Surrogate-model predictions

compound; case; theory; complex binding energy for Hf(Ga)^{+} + C(i)^{-} ⇌ (Hf(Ga)-C(i))^{0} (positive if bound) [eV]
wurtzite GaN; complex formed by a Hf substitutional on Ga and an interstitial C atom; ML-estimated HSE06; 1.23